| Crystal | Space group | System | Functional | Remark | Result |
|---|---|---|---|---|---|
| amorphous 32.5Ta2O5–26.2Al2O3–41.3SiO2 (mol%) | - | - | ML-r²SCAN | a learned potential made the glass | estimated gap with tail states 3.75 eV |
| hexagonal Ta3AlC2(0001) deposited on cubic Li3Sb(110) | - | - | ML-r²SCAN+rVV10 with HSE06 band edges | this method failed a lab check | n-type SBH 0.09 eV |
| Hg0.5Cd0.5S0.8125Te0.1875/CdTe0.375S0.625 heterojunction on GaSb(001) | - | - | ML-HSE06 with spin–orbit coupling | this method failed a lab check | valence-band offset (Hg0.5Cd0.5S0.8125Te0.1875 minus CdS0.625Te0.375) -0.10 eV |
| amorphous P11Ge89 | - | - | ML-r²SCAN with HSE06's shift | a learned potential made the glass; this method failed a lab check | estimated Eg (Tauc) 0.48 eV |
| monolayer α-In2Se3 (octahedral In down) on As(0001) | - | - | ML-r²SCAN+rVV10 with HSE06 band edges | this method failed a lab check | n-type SBH -0.32 eV |
| hexagonal ZnO(10-10)/trigonal AgScSe2(10-10) interface | - | - | ML-r²SCAN+rVV10 | this method failed a lab check | ideal work of separation (W_sep) 1.17 J/m² |
| rhombohedral Sc4Sb3Te11 | #166 | - | ML-r²SCAN | - | formation energy per atom -0.82 eV/atom |
| monoclinic KNaAgF6 | #5 | - | ML-r²SCAN and HSE06 | - | static dielectric constant 5.20 |
| Ge25Sb13Ti62 glass | - | - | ML-r²SCAN with HSE06's shift | a learned potential made the glass; this method failed a lab check | estimated Eg (Tauc) 2.69 eV |
| KTaO3/La0.5Y0.5Al0.25Sc0.75O3 heterojunction on SrTiO3(001) | - | - | an ML model of a dielectric-dependent hybrid with spin–orbit coupling | this method failed a lab check | conduction-band offset (La0.5Y0.5Al0.25Sc0.75O3 minus KTaO3) 2.85 eV |
| tetragonal IrS2 (iridium disulphide) | #136 | (100) slab | ML-GGA-PBEsol | - | work function 5.72 eV |
| monoclinic Y4Ti12Zn3In12Cu | #15 | - | ML-r²SCAN | - | estimated bandgap energy 0.00 eV |